# Values estimated by a neural network

According to ML-HSE06, RaBr<sub>2</sub> (space group #225) has a predicted energy band gap of 5.40 eV.
According to ML-DD-RSH-CAM, Ca<sub>2</sub>S<sub>2</sub>O<sub>4</sub> (space group #14) has a predicted energy band gap of 6.66 eV.
According to ML-HSE06, SrBa<sub>3</sub>S<sub>4</sub> (space group #65) has a predicted energy band gap of 3.09 eV.
At the ML-HSE06 level, V<sub>2</sub>Ru<sub>3</sub>O<sub>12</sub> (space group #88) shows a predicted energy band gap of 0.86 eV.
According to ML-HSE06, LiYH<sub>4</sub> (space group #112) has a predicted energy band gap of 2.89 eV.
At the ML-HSE06 level, B<sub>5</sub>Hf<sub>2</sub>Al<sub>3</sub>O<sub>10</sub> (space group #12) shows a predicted energy band gap of 1.13 eV.
At the ML-HSE06 level, Ca2Si5N8 (space group Cc) shows a predicted energy band gap of 4.70 eV.
According to ML-HSE06, CeAgF<sub>5</sub> (space group #15) has a predicted energy band gap of 2.42 eV.
According to ML-HSE06, Sn<sub>4</sub>Se<sub>4</sub>S (space group #11) has a predicted energy band gap of 0.28 eV.
At the ML-HSE06 level, K3AuO2 (space group P41212) shows a predicted energy band gap of 3.47 eV.
At the ML-HSEsol level, Sc<sub>2</sub>BeSiO<sub>6</sub> (space group #225) shows a predicted energy band gap of 4.63 eV.
At the ML-HSE06 level, CaI<sub>2</sub> (space group #166) shows a predicted energy band gap of 4.45 eV.
At the ML-DD-r2SCANH with spin-orbit coupling level, GaGe<sub>3</sub>N<sub>5</sub> (space group #176) shows a predicted energy band gap of 3.70 eV.
At the ML-HSE06 level, SrMg<sub>2</sub>MnS<sub>4</sub> (space group #63) shows a predicted energy band gap of 3.19 eV.
At the ML-HSE06 with spin-orbit coupling level, K<sub>2</sub>MnSe<sub>2</sub> (space group #9) shows a predicted energy band gap of 2.94 eV.
At the ML-HSE06 level, Sr<sub>2</sub>SbCl (space group #141) shows a predicted energy band gap of 1.49 eV.
According to ML-HSE06, KRbCaPbI<sub>3</sub>Cl<sub>3</sub> (space group #1) has a predicted energy band gap of 4.33 eV.
At the ML-HSE06 level, ZnAl<sub>2</sub>TeSe<sub>3</sub> (space group #1) shows a predicted energy band gap of 2.89 eV.
At the ML-HSE06 level, Sc2IrO5 (space group C2/c) shows a predicted energy band gap of 1.49 eV.
At the ML-HSE06 level, VNiGa (space group C2/m) shows a predicted energy band gap of 0.00 eV.
At the ML-HSE06 level, Mg12Ni3O16 (space group I4/mmm) shows a predicted energy band gap of 1.35 eV.
According to ML-HSE06, CuTa<sub>2</sub>Te<sub>6</sub> (space group #12) has a predicted energy band gap of 0.00 eV.
At the ML-HSE06 level, AgMgGe<sub>22</sub>O<sub>46</sub> (space group #10) shows a predicted energy band gap of 1.98 eV.
According to ML-HSE06, C<sub>14</sub>H<sub>10</sub>Br<sub>2</sub>O<sub>5</sub>Zn (space group #13) has a predicted energy band gap of 3.96 eV.